# Values estimated by a neural network for materials that may not exist

crystal  space group  system  method  remark  transition level above valence band (0/-1) [eV]
MgGeTe₂  R-3m  nitrogen-for-tellurium substitution  ML-DFT-HSE06  further charges may be stable  0.00
AgAl3As2Se2  P-4m2  Mg on Al's site  ML-r²SCAN with HSE06 band edges  further charges may be stable  0.17
Al₂Ca₃P₄  C2/c  aluminum-on-calcium antisite defect  ML-r²SCAN with HSE06 band edges  further charges may be stable  1.57
RbI₃ (rubidium triiodide)  Pnma  oxygen-for-iodine substitution  ML-r²SCAN+rVV10 with HSE06 band edges  further charges may be stable  1.13
Cu₂ZnGeS₄ (CZGS)  Pmn2₁  lithium-for-zinc substitution  ML-r²SCAN with HSE06 band edges  further charges may be stable  0.08
InP (indium(III) phosphide)  P6₃mc  indium vacancy defect  ML-DFT-HSE06  further charges may be stable  0.98
Mg₃Se₂S  Immm  nitrogen-for-selenium substitution  ML-r²SCAN+rVV10 with HSE06 band edges  further charges may be stable  0.30
orthorhombic TiLa₂O₅  -  niobium-for-titanium substitution  ML-DD-RSH-CAM  further charges may be stable  5.75
AlSr₂SbSe₅  P2₁/c  phosphorus-for-selenium substitution  ML-r²SCAN with HSE06 band edges  further charges may be stable  0.64
LaTiO₂N (lanthanum titanium oxynitride)  P1  oxygen vacancy defect  ML-r²SCAN with HSE06 band edges  further charges may be stable  2.51
TiS₃ (titanium trisulfide)  P2₁/m  phosphorus-for-sulfur substitution  ML-DFT-HSE06  further charges may be stable  0.53
K₆Si₂O₇  P2₁/c  nitrogen-for-oxygen substitution  ML-r²SCAN with HSE06 band edges  further charges may be stable  2.78
2H ε-gallium(II) selenide  -  bromine-for-selenium substitution  ML-DFT-HSE06  further charges may be stable  1.37
MgAl2C2  P-3m1  B on C's site  ML-r²SCAN with HSE06 band edges  further charges may be stable  0.54
Na2MgSnS4  Pmn21  S vacancy  ML-DFT-HSE06  further charges may be stable  3.20
KZn3S2  C2/m  P on S's site  ML-DFT-HSE06  further charges may be stable  0.17